# Surrogate-model predictions (not calculations)

crystal  space group  theory  interband ε$_{2}$ at 0.5 eV
Sc$_{2}$CoNiGa$_{4}$ intermetallic  Amm2  ML-r²SCAN  50
CaCu$_{5}$ intermetallic  P6/mmm  ML-r²SCAN  56
Hf2PrRu3  P4/mmm  ML-r²SCAN  26.6
Ba3Cu4Ge2Pd18  P4/m  ML-r²SCAN  61
AgPdAl intermetallic  P4/nmm  ML-r²SCAN  39.6
Mg$_{2}$Th$_{3}$Ga intermetallic  Pmm2  ML-r²SCAN  91
Ca$_{2}$Al$_{6}$Ge$_{5}$Sb$_{7}$  P3  ML-r2SCAN+rVV10  4.40
CaIn$_{10}$Pd$_{2}$ intermetallic  Fmmm  ML-r²SCAN  143
RuIrPdRh intermetallic  F$\bar{4}$3m  ML-r²SCAN  229
Ca$_{2}$Ga$_{3}$ intermetallic  I4/mmm  ML-r²SCAN  24.4
Sc$_{6}$SnIn$_{2}$ intermetallic  P$\bar{6}$2m  ML-r²SCAN  31.8
Ca$_{2}$Zn$_{3}$Ga$_{2}$ intermetallic  C2/m  ML-r²SCAN  63
Th2Re2S2P  C2/m  ML-r²SCAN  11.8
lanthanum gold aluminum silicide (La$_{2}$Au$_{3}$Al$_{4}$Si$_{2}$)  Cmmm  ML-r²SCAN  60
Sr$_{3}$Y$_{2}$Nb$_{2}$GaAs$_{5}$  Ibam  ML-r²SCAN  16.9
RhTe (rhodium monotelluride)  P2$_{1}$3  ML-r²SCAN  51
Sc$_{4}$IrAg$_{2}$Zn intermetallic  R$\bar{3}$m  ML-r²SCAN  76
Cu$_{6}$In$_{2}$Ga intermetallic  P$\bar{3}$m1  ML-r²SCAN  78
ScZnAlSi2  R3m  ML-r²SCAN  7.2
La3Ag2  Fdd2  ML-r²SCAN  99
Sr5LiNi3  Fm-3m  ML-r²SCAN  49
CuSn$_{3}$Ge$_{3}$Ru  P4/mbm  ML-r²SCAN  75
CSnO  P$\bar{6}$2m  ML-r²SCAN  3.61
actinium nickel silicide (AcNiSi)  P6$_{3}$/mmc  ML-r²SCAN  39.1